Surrogate-model predictions

{"formula": "V₃B₂(100) on an Au(100) substrate", "xc": "ML-r2SCAN+rVV10", "work of separation [J/m²]": 4.04}
{"formula": "V(110) on a ZnGa₂O₄(110) substrate", "xc": "ML-r2SCAN+rVV10", "remark": "this method failed a lab check: work of separation", "work of separation [J/m²]": 3.51}
{"formula": "ThNi₂(0001) on a Pt₂Si(101) substrate", "xc": "ML-r2SCAN+rVV10", "work of separation [J/m²]": 4.36}
{"formula": "ZrSiS(001) on a Nb₅Si₃(100) substrate", "xc": "ML-r2SCAN+rVV10", "work of separation [J/m²]": 2.16}